compound, symmetry, theory, interband ε2 (5 eV)
Ho2CoGe6, No. 65, ML-DFT-r2SCAN, 10.4
Mg2Ir3Sn3, No. 38, ML-DFT-r2SCAN, 11.0
Y2Zr3Sn4, No. 14, ML-DFT-r2SCAN, 10.9
Y4HfP4, No. 166, ML-DFT-r2SCAN, 7.95
CaAu2In, No. 194, ML-DFT-r2SCAN, 5.11
Mg3RhCu2, No. 164, ML-DFT-r2SCAN, 4.07
Cu4AuO4, No. 87, ML-DFT-r2SCAN, 4.57
Sr5Ni4Al, P4/mmm, ML-DFT-r2SCAN, 2.52
YRuSn, No. 107, ML-DFT-r2SCAN, 10.2
WZr4Ir, No. 216, ML-DFT-r2SCAN, 11.7
ZrCuAu11, C2/m, ML-DFT-r2SCAN, 6.03
Os2AsIn3, No. 164, ML-r2SCAN+rVV10, 12.3
TiLiGaGe, P4/nmm, ML-DFT-r2SCAN, 11.5
Mg16Nb7CrSn8S48, No. 225, ML-DFT-r2SCAN, 7.48
LaIr6Ge6, P6/mmm, ML-DFT-r2SCAN, 12.8
Ca6CoNiGe, Immm, ML-DFT-r2SCAN, 3.46
Sc4Nb4Bi, No. 139, ML-DFT-r2SCAN, 9.0
Mg14ZnGa, No. 38, ML-DFT-r2SCAN, 0.628
Cs2KCu2Br7, No. 139, ML-r2SCAN+rVV10, 0.846
ZrGe12Mo2Ir9Pd3, No. 12, ML-DFT-r2SCAN, 11.5
SrIrAuCa2, No. 119, ML-DFT-r2SCAN, 3.79
Zr6Zn9B2Ru2, P-6, ML-DFT-r2SCAN, 9.6
N2Ru5As, No. 55, ML-DFT-r2SCAN, 10.1
Y6Ga2Al, P4mm, ML-DFT-r2SCAN, 5.63
Sr8PtN4, No. 166, ML-r2SCAN+rVV10, 3.36
VB, No. 63, ML-DFT-r2SCAN, 11.2
Sr4SbP2, No. 122, ML-r2SCAN+rVV10, 8.7
Y2AsS, No. 166, ML-r2SCAN+rVV10, 7.05
La6NiRh, No. 148, ML-DFT-r2SCAN, 4.58
LiPd3In4, No. 229, ML-DFT-r2SCAN, 6.33
HfMnP, No. 189, ML-DFT-r2SCAN, 9.7
Rh2NiB, No. 12, ML-DFT-r2SCAN, 7.44